# Machine-learning estimates (not first-principles results)

Compound & Space group & Method & Result \\
\hline
monolayer BiOBr on RuAl(110) & - & ML-r2SCAN+rVV10 & work per unit area to rigidly separate the interface 0.51 J m-2 \\
V$_{4}$Fe$_{5}$Zr (0 0 1) surface & P4/mmm, tetragonal & ML-RPBE & RPBE-calculated oxygen adsorption energy ΔE_O* -2.34 eV \\